- Ta3CBi3 in R-3, #148: ML-r2SCAN+rVV10 reflectivity for light of wavelength 450 nm 47.5 %
- Ni3Pt4Sc in I4/mmm: ML-r2SCAN meta-GGA volume-normalised absorption cross-section of a small spherical particle in water over 700–1350 nm 4.08 μm²/μm³